Approximate values from a learned model for known or invented materials (not calculations).

amorphous Si₀.₅₃La₀.₄Al₀.₀₇OxNy (N/(N+O) = 0.14) | an ML model of a learned potential | specific mass 4.3 g/cc
amorphous Si38Y37Ta17Al8 oxide | an ML model of a learned potential | specific mass 4.5 g/cc
amorphous As₂₃Ga₁₈Se₄₀Si₁₉ | an ML model of a learned potential | specific mass 4.1 g/cc
amorphous Ge₁₃S₆₅Te₂₂ | an ML model of a learned potential | specific mass 3.2 g/cc
amorphous Ge97Mg3 oxide | an ML model of a learned potential | specific mass 3.1 g/cc
amorphous Ga₂₁S₃₁Sb₁₄Se₃₄ | an ML model of a learned potential | specific mass 4.3 g/cc
amorphous Ge₈Sb₁₅Se₇₇ | an ML model of a learned potential | specific mass 4.6 g/cc
amorphous As₇Ga₃₀Te₆₃ | an ML model of a learned potential | specific mass 5.2 g/cc